Estimates, from a fitted model

# ML-estimated incompressibility [GPa]; ML-estimated Knoop hardness [GPa]; ML-estimated enthalpy of formation ΔH_f [eV per atom]; ML-estimated volume per atom [Å³]
CeC6 is 139 19.9 -0.13 10.7
Hf2O7Sm2 is 175 12.6 -3.8 13.5
SmSc3Al4O12 is 210 15.2 -3.7 9.9
HgCuRb2Cl5 is 22.2 0.85 -1.4 28
lutetium scandate (LuScO3) is 178 10.0 -3.9 12.0
Hf2MgC is 117 4.92 -0.59 17.5
Sc1.84Cr0.16O3 is 188 11.4 -3.8 11.8
CoCu2Br3 is 27.0 1.14 -0.55 23
KSbTe2 (space group Fm-3m) is 25.1 0.71 -0.56 35
Mo2Ni2O3 is 189 8.0 -1.2 11.0
ZrSnO4 is 199 10.1 -2.9 11.8
AgNiPO4 is 93 4.49 -1.8 11.3
SiFe4Se7.9O0.1 is 49.2 2.97 -0.44 21
HgTe0.1Se0.9 is 54 0.402 -0.22 28
Cu2MnTeS7 is 43.6 2.90 -0.33 20
SnTi6GeC4 is 169 3.50 -0.9 12.8